Surrogate-model predictions

Q: What does surrogate r2SCAN+rVV10 give for P63/mmc NiAs(10-10) on P-6m2 GaSe(0001) (remark: this method failed a lab check: work of separation)?
A: The W_sep is 0.24 J/m2.